Surrogate-model predictions

- I41/amd YSi2(101) on Fm-3m BaO(100): ML-predicted r2SCAN+rVV10 (remark: this method failed a lab check: work of separation) work of separation (WoS) 1.4 J/m2
- P63/mmc AuSn(10-10) on P63/mmc WSe2(0001): ML-predicted r2SCAN+rVV10 (remark: this method failed a lab check: work of separation) work of separation (WoS) 0.4 J/m2
- TiAl3(101) on Ru(10-11): ML-predicted r2SCAN+rVV10 work of separation (WoS) 5 J/m2
- Ru2Si(010) on Au(110): ML-predicted r2SCAN+rVV10 work of separation (WoS) 2.9 J/m2
- Hf(0001) coating on M′-fergusonite-type YTaO4(−111): ML-predicted r2SCAN+rVV10 (remark: this method failed a lab check: a work of adhesion's change between two substrates) interfacial cleavage energy 2.1 J/m2
- Ta(100) on Ca4Sb2O(001): ML-predicted r2SCAN+rVV10 (remark: this method failed a lab check: work of separation) work of separation (WoS) 1.6 J/m2
- PtSe2(0001) on K(110): ML-predicted r2SCAN+rVV10 work of separation (WoS) 0.9 J/m2
- ScAs(100) on Hf5Te4(110): ML-predicted r2SCAN+rVV10 work of separation (WoS) 1.1 J/m2
- Al(111) coating on N-terminated ε-Fe2N-type Ta2N(−12−11): ML-predicted r2SCAN+rVV10 (remark: this method has passed no lab check, and failed one on pairs that react) interfacial cleavage energy 2.6 J/m2
- Zr3O(10-11) on ScRh3(100): ML-predicted r2SCAN+rVV10 work of separation (WoS) 4.9 J/m2
- PdCoO2(0001) on In2Si2O7(010): ML-predicted r2SCAN+rVV10 (remark: this method failed a lab check: work of separation) work of separation (WoS) 2.4 J/m2
- Mo3Si(100) on BaI2(100): ML-predicted r2SCAN+rVV10 (remark: this method failed a lab check: work of separation) work of separation (WoS) 0.8 J/m2
- Hf3Si2(111) on Cu3Al(021): ML-predicted r2SCAN+rVV10 work of separation (WoS) 3.1 J/m2
- MgCu2(100) on Co2AlSi2(0001): ML-predicted r2SCAN+rVV10 work of separation (WoS) 2.7 J/m2
- I-42m V3S(101) on R-3m Bi(0001): ML-predicted r2SCAN+rVV10 work of separation (WoS) 1.6 J/m2
- Ba(110) coating on TiSi2(010) (C49 type): ML-predicted r2SCAN+rVV10 (remark: this method has passed no lab check, and failed one on pairs that react) interfacial cleavage energy 1.8 J/m2